Provenance: each value below was estimated by a machine-learned model emulating the named method, and none was calculated or measured. Some random noise has been added.

When chromium at an interstitial site at the buried interface of PtGe2-covered Ge(001) (remark: an idealized interface) is treated with ML-DFT (r2SCAN), the dopant segregation energy (best interface site relative to the semiconductor interior, negative if the interface is preferred) is -2.6 eV.
This section concerns boron at an interstitial site at the junction of PtTe2 and Si(110) (remark: an idealized interface), whose solute segregation energy (energy with the dopant at its preferred interface site less that with it in the semiconductor) in ML-DFT (r2SCAN) is about -3.2 eV.
For the F_i defect in the interfacial region of Ni2P (relaxed from COD 1537576)/Ge(111) (remark: an idealized interface), ML-DFT (r2SCAN) gives the interface segregation energy (lowest-energy interface site minus semiconductor bulk site) as -0.9 eV.
With exchange and correlation described by ML-DFT (r2SCAN), the energy of segregation (dopant at the optimal interface site minus dopant in the semiconductor) for the aluminum interstitial placed at the EuSi2 (ThSi2 type)-on-Si(110) interface (remark: an idealized interface) is -3.2 eV.
Using ML-DFT (r2SCAN), we find that the bulk-to-interface transfer energy (dopant energy at the best interface site minus that in the semiconductor) for substitutional gallium on the Si site at the interface of PdGe (MnP type) on Si(111) (remark: an idealized interface) is -1.29 eV.
Property: best-site segregation energy; system: fluorine at an interstitial site at the buried interface of TaB2-covered Si(110) (remark: an idealized interface); ML-DFT (r2SCAN) value: -1.91 eV.
For a single titanium interstitial in the interfacial region of NiSi2/Ge(001) (remark: an idealized interface), the interfacial segregation energy (energy at the preferred interface site, taking the semiconductor interior as zero) expected from ML-DFT (r2SCAN) is -2.2 eV.
This section concerns a single vanadium interstitial in the interfacial region of CoSi2 (fluorite type)/SiGe(110) (remark: an idealized interface), whose dopant segregation energy (best interface site relative to the semiconductor interior, negative if the interface is preferred) in ML-DFT (r2SCAN) is -2.9 eV.
